Surrogate-model predictions

With estimated HSE, we obtain for a Cl$_{\mathrm{N}}$-Mo$_{\mathrm{Al}}$ pair in aluminum nitride (AlN) (remark: shallow levels aren't counted) a transition level ε(0/−) measured from the VBM of 5.1 eV.

Calculations on Lu on Hf's site next to interstitial O in monoclinic HfO2 in P21/c with surrogate HSE yield an E$_b$ (neutral pair from neutral constituents, positive means attraction) of 1.04 eV.

Calculations on the hydrogen interstitial next to the vanadium interstitial in 3C-SiC with estimated HSE yield an E$_b$ (H$_{\mathrm{i}}^{•}$ + vanadium$_{\mathrm{i}}^{•}$ ⇌ (H$_{\mathrm{i}}$–vanadium$_{\mathrm{i}}$)$^{••}$, positive means attraction) of 1.01 eV.

With estimated HSE, we obtain for Bi migration by the interstitial mechanism in Si in Fd-3m (diamond-cubic, charge -1) a migration barrier of 1.22 eV.

Calculations on Mn on Ga's site next to Zn on Ga's site in wurtzite GaN in P63mc with ML-estimated HSE yield an E$_b$ (Mn$_{\mathrm{Ga}}^{•}$ + Zn$_{\mathrm{Ga}}$′ ⇌ (Mn$_{\mathrm{Ga}}$–Zn$_{\mathrm{Ga}}$)$^{×}$, positive means attraction) of 0.67 eV.

With surrogate HSE, we obtain for a Hf$_{\mathrm{Ga}}$-Y$_{\mathrm{Ga}}$ pair in β-Ga$_2$O$_3$ in C2/m an E$_b$ (Hf$_{\mathrm{Ga}}^{•}$ + Y$_{\mathrm{Ga}}^{×}$ ⇌ (Hf$_{\mathrm{Ga}}$–Y$_{\mathrm{Ga}}$)$^{•}$, positive means attraction) of 0.07 eV.

With ML-HSE, we obtain for a Cl$_{\mathrm{O}}$-Ge$_{\mathrm{Al}}$ pair in corundum (Al$_2$O$_3$) an E$_b$ (Cl$_{\mathrm{O}}$′ + Ge$_{\mathrm{Al}}$′ ⇌ (Cl$_{\mathrm{O}}$–Ge$_{\mathrm{Al}}$)′′, positive means attraction) of 2.17 eV.

With ML-predicted HSE, we obtain for a Si$_{\mathrm{Ge}}$-C$_{\mathrm{i}}$ pair in rutile GeO$_2$ in P4$_2$/mnm an E$_b$ (Si$_{\mathrm{Ge}}^{×}$ + C$_{\mathrm{i}}^{×}$ ⇌ (Si$_{\mathrm{Ge}}$–C$_{\mathrm{i}}$)$^{×}$, positive means attraction) of 0.45 eV.

With surrogate HSE, we obtain for a Cr$_{\mathrm{i}}$-N$_{\mathrm{i}}$ pair in m-ZrO$_2$ an E$_b$ (Cr$_{\mathrm{i}}^{•••}$ + N$_{\mathrm{i}}^{••}$ ⇌ (Cr$_{\mathrm{i}}$–N$_{\mathrm{i}}$)$^{•••••}$, positive means attraction) of -0.79 eV.